## monoclinic YNb(PO4)2(SO4) (space group No. 9)
ML-r²SCAN results
remark: without LO-TO splitting
maximum zone-center phonon frequency (no LO-TO splitting): 1324 cm⁻¹

## trigonal BaSr5Cd2Au2O11 (space group No. 150)
ML-HSE06 results
electronic contribution to the dielectric constant: 4.07